Estimated by a model fitted to DFT

Calculations on the first-neighbour pair formed by the In vacancy and Li occupying one In site in bixbyite In2O3 with surrogate HSE06 yield a binding energy for Li_In(-2) + v_In(0) → Li_In–v_In(-2) of 0.71 eV.
Calculations on Fe at a site normally held by Hf and interstitial C side by side in HfO2 (space group Pca21) with ML-estimated HSE06 yield a binding energy (positive if they attract) (between neutral defects) of 3.64 eV.
With surrogate DFT-HSE06, we obtain for a substitutional tin atom next to vanadium in an interstitial position in cubic diamond (C) a pair binding energy (p-type limit, E_F = E_v, energy cost of separating the pair) of 0.66 eV.
Calculations on the nearest-neighbour configuration of one Cl atom in an interstitial position and Sb substituting for C in 4H-SiC (space group P63mc) with ML-estimated HSE06 yield a binding energy (positive if they attract) (Fermi level at the valence band's top) of -0.31 eV.
With surrogate HSE06, we obtain for the In_Si-In_Si pair in beta-Si3N4 a fixed-charge binding energy (q = -2) of -0.78 eV.
With ML-estimated HSE06, we obtain for Nb at an Al site beside substitutional Fe on the Al sublattice in wurtzite AlN a binding energy for Fe_Al(-1) + Nb_Al(0) → Fe_Al–Nb_Al(-1) of 0.53 eV.
Calculations on the Ti-on-Si substitution and a single F atom replacing N on neighbouring sites in sinoite (Si2N2O) with surrogate HSE06 yield a binding energy, neutral complex from neutral partners of 1.2 eV.
With estimated HSE06, we obtain for Si on O's site next to Ta on Ge's site in alpha-quartz GeO2 (space group P3121) a neutral complex dissociation energy of 2.4 eV.
With surrogate HSE06, we obtain for Mo on Zr's site next to interstitial Zr in monoclinic ZrO2 (space group P21/c) a binding energy (positive if they attract) (Mo_Zr(0) + Zr_i(+3) → Mo_Zr–Zr_i(+3)) of 0.81 eV.
Calculations on ruthenium migration by the interstitial mechanism in BN (space group P63/mmc) (hexagonal, charge 0) with ML-estimated r2SCAN yield a migration barrier of 0.37 eV.
Calculations on one Re atom in place of a host In atom as a nearest neighbour of one Sc atom in place of a host Ga atom in InGaZnO4 (space group P2/m) (an ordered alloy) with estimated HSE06 (remark: shallow levels aren't counted) yield a (+2/+1) level measured from the valence band maximum of 2.15 eV.
With estimated HSE06, we obtain for a complex of substitutional Be on the Hf sublattice and a Be interstitial in HfZrO4 (space group Pc) (an ordered alloy) a binding energy with the Fermi level at the conduction band's bottom of 0.35 eV.